Estimates, from a fitted model

Columns: ML-estimated volume per atom [Å³ per atom]; ML-estimated highest zone-centre phonon frequency [cm^-1]
AgCaO<sub>4</sub>P: 12.89 1059
CsHO<sub>9</sub>P<sub>2</sub>Se: 15.23 1830
TaRh<sub>0.8</sub>Se<sub>1.2</sub>: 17.99 285
Cs<sub>3</sub>Ge<sub>11</sub>: 28.4 264
Co5Ge2: 11.60 295
TbAs<sub>0.1</sub>Bi<sub>0.9</sub>: 30.4 147
Zr<sub>0.05</sub>Ca<sub>0.95</sub>Al<sub>2</sub>H<sub>2</sub>: 15.11 1286
Ca<sub>2</sub>CuFeO<sub>6</sub>Sr<sub>2</sub>: 13.76 674
Dy<sub>2</sub>O<sub>7</sub>Pd<sub>2</sub>: 11.74 661
LaTlS2O8: 14.10 1186
Ce5B4W5: 17.88 596
Zr<sub>0.02</sub>H<sub>1.98</sub>CdC<sub>2</sub>BrN<sub>3</sub>: 14.67 3189
FePr<sub>6</sub>Te<sub>2</sub>: 29.2 154
TbIr2SiC: 14.84 766
K<sub>2</sub>Ni<sub>3</sub>O<sub>12</sub>Se<sub>4</sub> (#14): 14.47 841
Bi<sub>2</sub>F<sub>4</sub>HN: 13.75 1418